Approximate values: calculated results with some random noise added.

When AlInN2 (010) (Pmc21) [wurtzite (10-10)] contacted by Cr3C (001) (Pnma) (remark: this method failed a lab check: a barrier's change between two metals on one substrate) is treated with approximate r²SCAN+rVV10 with HSE06 band edges, the electron barrier is 0.36 eV.
Note that the approximate HSE06 hybrid DFT binding energy (positive if they attract) (Fermi level at the conduction band's bottom) for the complex formed by fluorine in an interstitial position and magnesium replacing indium (F_i–Mg_In) in bixbyite indium(III) oxide (Ia-3, No. 206) (remark: Mg_In–F_i can rearrange into a lower defect; F_i can rearrange into a lower defect) is -0.08 eV.
Note on the InAs/GaSb(001) heterojunction with an interfacial B_Ga defect (0.66×10¹⁴/cm²): shift of the band offsets (InAs less GaSb) with approximate r2SCAN meta-GGA is about 0.0 eV.
For the migration barrier (within the (0 0 1) plane) for migration of the gold interstitial in wurtzite beryllium oxide (singly negative) (remark: In r2SCAN a form with the displaced host atom further from the guest, or the host further rearranged, lies up to 0.3 eV below the lowest compact form), the approximate r2SCAN meta-GGA value is about 1.64 eV.
